At the ML-r²SCAN+rVV10 level, Cu2GeSe3(010) [Cc]/MnSe(100) [Fm-3m] (remark: this method failed a lab check) shows a work of separation of 0.8 J/m². According to ML-r²SCAN+rVV10, Pm-3m ZrRu(100) on Pm-3m Ni3Ge(111) (remark: this method failed a lab check) has a work of separation of 4.1 J/m². According to ML-r²SCAN+rVV10, P42/mnm MoO2(100) on Fm-3m RbH(100) (remark: this method failed a lab check) has a work of separation of 0.4 J/m². At the ML-r²SCAN+rVV10 level, Nb3Sn(100) [Pm-3n]/Co2Si(001) [Pnma] (remark: this method failed a lab check) shows a work of separation of 4.4 J/m². According to ML-r²SCAN+rVV10, Si3Ge(112) [P-4m2] [diamond structure (110)]/WO3(001) [P4/nmm] (remark: this method failed a lab check) has a work of separation of 1.5 J/m². At the ML-r²SCAN+rVV10 level, Co2Al9(001) [P2_1/c]/PtP2(100) [Pa-3] (remark: this method failed a lab check) shows a work of separation of 2.8 J/m². According to ML-r²SCAN+rVV10, BaSnO3(100) [Pm-3m]/AlAs(110) [F-43m] (remark: this method failed a lab check) has a work of separation of 1.5 J/m². According to ML-r²SCAN+rVV10, Lu2SiO5(11-1) [C2/c]/PdSb2(110) [Pa-3] (remark: this method failed a lab check) has a work of separation of 0.8 J/m². According to ML-r²SCAN+rVV10, P63/mmc Zr2N2S(0001) on Fm-3m Ca(100) (remark: this method failed a lab check) has a work of separation of 1.8 J/m². According to ML-r²SCAN+rVV10, InSe(0001) [P-6m2]/Bi2GeTe4(0001) [R-3m] (remark: this method failed a lab check) has a work of separation of 0.2 J/m². At the ML-r²SCAN+rVV10 level, ScAl3(100) [Pm-3m]/PtCoO2(01-12) [R-3m], lattice match 2 (remark: this method failed a lab check) shows a work of separation of 3.1 J/m². According to ML-r²SCAN+rVV10, ScAl3(100) [Pm-3m]/ZrO2(100) [Pca2_1] (remark: this method failed a lab check) has a work of separation of 1.9 J/m². According to ML-r²SCAN+rVV10, Nb5Te4(110) [I4/m]/InSe(0001) [P6_3/mmc] (remark: this method failed a lab check) has a work of separation of 0.3 J/m². According to ML-r²SCAN+rVV10, Pnma Ir3Si4(100) on F-43m LaP(110), fit 2 (remark: this method failed a lab check) has a work of separation of 1.9 J/m². At the ML-r²SCAN+rVV10 level, Mg2Si(111) [Fm-3m]/BeO(10-10) [P6_3mc] (remark: this method failed a lab check) shows a work of separation of 0.6 J/m². According to ML-r²SCAN+rVV10, Fm-3m Pd(110) on Pnnm CuSe2(010) (remark: this method failed a lab check) has a work of separation of 2.3 J/m². At the ML-r²SCAN+rVV10 level, YAlO3(100) [Pnma]/SiO2(110) [I-42d], lattice match 2 (remark: this method failed a lab check) shows a work of separation of 2.6 J/m². At the ML-r²SCAN+rVV10 level, MoSi2(110) [I4/mmm]/InGaN2(100) [Pmc2_1] [wurtzite (11-20)] (remark: this method failed a lab check) shows a work of separation of 2.3 J/m². At the ML-r²SCAN+rVV10 level, Pd4Se(110) [P-42_1c]/SrMg2As2(0001) [P-3m1], lattice match 4 (remark: this method failed a lab check) shows a work of separation of 2.3 J/m². According to ML-r²SCAN+rVV10, Cr2O3(0001) [R-3c]/InGaAs2(100) [P-4m2] [zincblende (110)] (remark: this method failed a lab check) has a work of separation of 0.8 J/m². At the ML-r²SCAN+rVV10 level, Y2MoO6(010) [C2/c]/In2O3(100) [Ia-3] (remark: this method failed a lab check) shows a work of separation of 1.6 J/m². According to ML-r²SCAN+rVV10, HfS3(001) [P2_1/m]/ZnSe(110) [F-43m] (remark: this method failed a lab check) has a work of separation of 0.2 J/m². According to ML-r²SCAN+rVV10, NiSi(011) [Pnma]/Pr2O2Se(01-11) [P-3m1] (remark: this method failed a lab check) has a work of separation of 1.3 J/m². At the ML-r²SCAN+rVV10 level, P-4m2 AlInP2(112) [zincblende (110)] on P-43m Cu3VSe4(100) (remark: this method failed a lab check) shows a work of separation of 0.7 J/m². According to ML-r²SCAN+rVV10, As(0001) [R-3m]/Ni3P(110) [I-4] (remark: this method failed a lab check) has a work of separation of 1.3 J/m². According to ML-r²SCAN+rVV10, Im-3m Fe(100) on Pca21 ZrO2(110), fit 3 (remark: this method failed a lab check) has a work of separation of 1.9 J/m². At the ML-r²SCAN+rVV10 level, Ca3SiO(110) [Pnma]/KHoS2(0001) [R-3m] (remark: this method failed a lab check) shows a work of separation of 0.8 J/m². At the ML-r²SCAN+rVV10 level, R-3m CdCl2(0001) on I-4 Cu2ZnSnS4(001), fit 2 (remark: this method failed a lab check) shows a work of separation of 0.3 J/m². At the ML-r²SCAN+rVV10 level, P21/m Bi2In4S9(001) on Pnma LaScO3(100) (remark: this method failed a lab check) shows a work of separation of 1.1 J/m². According to ML-r²SCAN+rVV10, BaSe(100) [Fm-3m]/PrLuO3(101) [Pnma], lattice match 3 (remark: this method failed a lab check) has a work of separation of 0.9 J/m². According to ML-r²SCAN+rVV10, TiO2(112) [I4_1/amd]/BaO(100) [Fm-3m] (remark: this method failed a lab check) has a work of separation of 0.5 J/m². At the ML-r²SCAN+rVV10 level, Cr(110) [Im-3m]/Te(10-10) [P3_121] (remark: this method failed a lab check) shows a work of separation of 2.5 J/m².